Estimates, from a fitted model

Columns: ML-estimated volume per atom [Å^3]; ML-estimated bulk modulus [GPa]; ML-estimated thermal conductivity κ [W/(m K)]; ML-estimated melting point T_m [K]
YbTeO$_4$ 12.9, 119, 3.30, 1715
Eu4Zr(SeO)4 19.3, 89, 1.74, 1859
CoAsF$_7$ 12.9, 20.9, 2.28, 612
HgNdRbSe$_3$ 30, 29.7, 0.66, 1223
Tb$_2$GeSe$_5$ 24, 60, 0.99, 1466
Al$_{10}$Ca$_2$Na$_2$H$_2$O$_{19}$ 10.9, 98, 2.77, 1671
Cr$_3$Si$_8$H$_4$O$_3$F 13.0, 70, 3.77, 1032
Sb4Cl9F11 23, 9.6, 1.54, 322
Cu$_3$Fe$_4$TiO$_{12}$ 9.7, 206, 5.2, 1497
P$\bar{1}$ BaCr$_4$Rb$_2$H$_4$O$_{16}$ 14.9, 24.6, 1.37, 775
Fe$_3$K$_3$As$_4$H$_2$O$_{17}$ 13.3, 56, 2.90, 1082
Cu$_5$Zn$_2$Ce$_2$ 17.4, 76, 17.3, 980
Li$_7$Sn$_6$Sr 22, 34.5, 12.3, 991
AgScS$_2$O$_8$ 12.9, 54, 1.67, 1089
AlTeO$_3$F 12.6, 54, 2.37, 1129
VTiNdO$_6$ 12.9, 118, 2.72, 1745